{"compound": "Ti3As2O9", "space_group": "C2/c", "method": "ML-r2SCAN+U shifted to the HSE06 gap", "energy at which direct absorption first reaches 10 per micrometre [eV]": 4.2}
{"compound": "Ni2SnF8", "space_group": "Fmm2", "method": "ML-r2SCAN+U shifted to the HSE06 gap", "energy at which direct absorption first reaches 10 per micrometre [eV]": 6.6}
{"compound": "HoGaF6", "space_group": "Fm-3m", "method": "ML-r2SCAN shifted to the HSE06 gap", "energy at which direct absorption first reaches 10 per micrometre [eV]": 9.8}
{"compound": "C18H20MnN4O8", "space_group": "P-1", "method": "ML-r2SCAN+rVV10 shifted to the HSE06 gap", "energy at which direct absorption first reaches 10 per micrometre [eV]": 4.5}
{"compound": "Ni3ZrTi2O9", "space_group": "P-3m1", "method": "ML-r2SCAN shifted to the HSE06 gap", "energy at which direct absorption first reaches 10 per micrometre [eV]": 4.3}
{"compound": "CsUCrC2NO13", "space_group": "P-1", "method": "ML-r2SCAN shifted to the HSE06 gap", "energy at which direct absorption first reaches 10 per micrometre [eV]": 4.8}
{"compound": "HgScAlSiO6", "space_group": "C2", "method": "ML-r2SCAN shifted to the HSE06 gap", "energy at which direct absorption first reaches 10 per micrometre [eV]": 5.2}
{"compound": "Ca3Ni2H18Pd", "space_group": "P3", "method": "ML-r2SCAN+U shifted to the HSE06 gap", "energy at which direct absorption first reaches 10 per micrometre [eV]": 3.0}
{"compound": "Ga2SiO5", "space_group": "Pnnm", "method": "ML-r2SCAN shifted to the HSE06 gap", "energy at which direct absorption first reaches 10 per micrometre [eV]": 6.8}
{"compound": "Ag2MnSiSe4", "space_group": "I-42m", "method": "ML-r2SCAN shifted to the HSE06 gap", "energy at which direct absorption first reaches 10 per micrometre [eV]": 2.9}
{"compound": "BiNi2AlP2O10", "space_group": "P2_1/m", "method": "ML-r2SCAN+U shifted to the HSE06 gap", "energy at which direct absorption first reaches 10 per micrometre [eV]": 5.7}
{"compound": "LuMg2SbO6", "space_group": "R-3", "method": "ML-r2SCAN shifted to the HSE06 gap", "energy at which direct absorption first reaches 10 per micrometre [eV]": 6.2}
{"compound": "FrLiZnS2", "space_group": "I-4m2", "method": "ML-r2SCAN+rVV10 shifted to the HSE06 gap", "energy at which direct absorption first reaches 10 per micrometre [eV]": 4.4}
{"compound": "Pr6CrGe2O14", "space_group": "P1", "method": "ML-r2SCAN+rVV10 shifted to the HSE06 gap", "energy at which direct absorption first reaches 10 per micrometre [eV]": 5.3}
{"compound": "Se10H6AgNO2", "space_group": "C2/c", "method": "ML-r2SCAN+rVV10 shifted to the HSE06 gap", "energy at which direct absorption first reaches 10 per micrometre [eV]": 2.2}
{"compound": "Sc4LaN5", "space_group": "I4", "method": "ML-r2SCAN shifted to the HSE06 gap", "energy at which direct absorption first reaches 10 per micrometre [eV]": 2.0}
{"compound": "Cs8HBr4I3", "space_group": "P1", "method": "ML-r2SCAN+rVV10 shifted to the HSE06 gap", "energy at which direct absorption first reaches 10 per micrometre [eV]": 5.0}
{"compound": "C11H14N4Se2", "space_group": "P1", "method": "ML-r2SCAN+rVV10 shifted to the HSE06 gap", "energy at which direct absorption first reaches 10 per micrometre [eV]": 3.4}
{"compound": "Mn2SrCl6", "space_group": "P-31m", "method": "ML-r2SCAN+U+rVV10 shifted to the HSE06 gap", "energy at which direct absorption first reaches 10 per micrometre [eV]": 6.3}
{"compound": "Bi2Ti3Se(PO4)6", "space_group": "R3", "method": "ML-r2SCAN+U shifted to the HSE06 gap", "energy at which direct absorption first reaches 10 per micrometre [eV]": 3.5}
{"compound": "CaTaCuGeSe4", "space_group": "R3", "method": "ML-r2SCAN+rVV10 shifted to the HSE06 gap", "energy at which direct absorption first reaches 10 per micrometre [eV]": 2.0}
{"compound": "WPdF6", "space_group": "R-3", "method": "ML-r2SCAN+U shifted to the HSE06 gap", "energy at which direct absorption first reaches 10 per micrometre [eV]": 2.7}
{"compound": "barite-type CsClO4", "method": "ML-r2SCAN shifted to the HSE06 gap", "energy at which direct absorption first reaches 10 per micrometre [eV]": 9.3}
{"compound": "MnTl2As7Br2O12", "space_group": "C2/c", "method": "ML-r2SCAN+rVV10 shifted to the HSE06 gap", "energy at which direct absorption first reaches 10 per micrometre [eV]": 4.3}
{"compound": "Na2AgPSe4", "space_group": "I-4", "method": "ML-r2SCAN+rVV10 shifted to the HSE06 gap", "energy at which direct absorption first reaches 10 per micrometre [eV]": 2.9}
{"compound": "KAu(IO3)4", "space_group": "P1", "method": "ML-r2SCAN shifted to the HSE06 gap", "energy at which direct absorption first reaches 10 per micrometre [eV]": 4.0}
{"compound": "AgBiPdS3", "space_group": "P2_12_12_1", "method": "ML-r2SCAN shifted to the HSE06 gap", "energy at which direct absorption first reaches 10 per micrometre [eV]": 1.8}
{"compound": "Sn3PbO4", "space_group": "Pmn2_1", "method": "ML-r2SCAN+U shifted to the HSE06 gap", "energy at which direct absorption first reaches 10 per micrometre [eV]": 2.9}
{"compound": "NiYIF6", "space_group": "P42nm", "method": "ML-r2SCAN shifted to the HSE06 gap", "energy at which direct absorption first reaches 10 per micrometre [eV]": 4.7}
{"compound": "Cs2CoTe2", "space_group": "Ibam", "method": "ML-r2SCAN+rVV10 shifted to the HSE06 gap", "energy at which direct absorption first reaches 10 per micrometre [eV]": 3.0}
{"compound": "YNiWO6", "space_group": "Pna21", "method": "ML-r2SCAN+U shifted to the HSE06 gap", "energy at which direct absorption first reaches 10 per micrometre [eV]": 2.2}
{"compound": "C7H3N2CsO6", "space_group": "P3_121", "method": "ML-r2SCAN+rVV10 shifted to the HSE06 gap", "energy at which direct absorption first reaches 10 per micrometre [eV]": 3.9}